At the ML-r2SCAN+rVV10 level, orthorhombic RhO$_2$I [Pnma] shows a 66 component of the elastic stiffness tensor in Voigt notation of 34.5 GPa. According to ML-r2SCAN+U, monoclinic CrNi$_4$Li$_3$O$_8$ [C2/m] has a 13 component of the elastic stiffness tensor in Voigt notation of 86 GPa.